1. Ta₂Si(211) (I4/mcm) on a Ca₃WO₆(101̄) (P2₁/c) substrate: ML-r²SCAN+rVV10 interface dipole barrier 1.11 eV
2. YB₆(110) (Pm3̄m) on a ScPtSb(110) (F4̄3m) substrate: ML-r²SCAN+rVV10 interface dipole barrier 1.03 eV